- triclinic BaSiAl2Se6 (P1), neutral selenium vacancy, Se-rich limit: ML-DFT-r2SCAN E_f 2.42 eV
- monoclinic Na3SiS3 (P2_1/c): ML-DFT-r2SCAN high-frequency dielectric constant 3.71
- MnCu2Si3TeCS5 (P3): ML-HSE06+D3 E_form -0.53 eV/atom
- (1 1 1) monoclinic Ti6NbMg5 surface (P2/m): ML-DFT-r2SCAN F adsorption energy (r2SCAN) -2.83 eV
- CdMgSe2 (I-42d): ML-DFT-HSE06 predicted E_gap 2.55 eV
- (2 0 -1) monoclinic FePd2Te6 surface (C2/m): ML-DFT-r2SCAN H adsorption energy (r2SCAN) 0.34 eV
- Na(110) on AlF3(01−12) (rhombohedral trifluoride structure): ML-r2SCAN+rVV10 (remark: this method failed a lab check) work of separation 0.65 J/m²
- Nb3Al gate electrode on a-HfSiO4: ML-DFT-r2SCAN (remark: a learned potential made the glass; this method failed a lab check) metal gate effective work function 4.05 eV
- monoclinic Cs7ZnSb7As9 (P2): ML-DFT-r2SCAN r2SCAN electronic dielectric constant 6.27
- hexagonal Ti5CSb3 (P6_3/mcm): ML-DFT-r2SCAN bulk resistivity at room temperature 131 micro-ohm cm
- monoclinic CsLiPuBr5 (C2/c): ML-r2SCAN+rVV10 E_form -1.93 eV/atom
- tetragonal barium germanate (BaGeO3) (I4/m), oxygen self-interstitial, under the most favorable growth conditions for the defect: ML-r2SCAN with HSE06 band edges (remark: further charges may be stable) ΔHf (EF = E_VBM + Eg/2) 2.26 eV
- CsK2Mn3Rh3Cl18 (P-1): ML-r2SCAN+U+rVV10 electron effective mass 7.4 mₑ
- MgHg3S4 (I-42m): ML-r2SCAN+rVV10 shear elastic modulus 14.7 GPa
- orthorhombic YBr2F (Pnma): ML-r2SCAN+U (remark: without LO-TO splitting) maximum zone-center phonon frequency (no LO-TO splitting) 418 cm^-1
- tetragonal HfZrAu (I4mm): ML-DFT-r2SCAN shear elastic modulus 56 GPa
- a-LuTaS4/ML MoSe2: ML-r2SCAN with hybrid band edges (remark: a learned potential made the glass; this method failed a lab check) conduction band offset (CBO, the insulator relative to the semiconductor) 0.82 eV
- Tm(0001) [P6_3/mmc]/CuAl(11-2) [C2/m] junction: ML-r2SCAN+rVV10 (remark: this method failed a lab check) work of separation 3.10 J/m²
- hexagonal NaPbBO3 (P6_3): ML-DFT-HSE06 high-frequency dielectric constant 3.32
- Hf3Si2/GaN(000-1) interface: ML-r2SCAN with HSE06 band edges (remark: this method failed a lab check) electron injection barrier 0.76 eV
- wurtzite-derived Mg2PN3, lithium-on-magnesium substitution, under the most favorable growth conditions for the defect: ML-r2SCAN with HSE06 band edges (remark: further charges may be stable) ΔHf (EF = E_VBM + Eg/2) -0.13 eV
- CaCd2Te3 (Cc), neutral Te vacancy, Te-rich: ML-DFT-r2SCAN E_f 2.71 eV
- (1 0 0) triclinic TlAsS4 surface (P-1), from the bulk band edges: ML-r2SCAN+rVV10 VBM depth below vacuum 5.99 eV
- Bi(0001) on AlF3(01−12) (rhombohedral trifluoride structure): ML-r2SCAN+rVV10 (remark: this method failed a lab check) work of separation 0.23 J/m²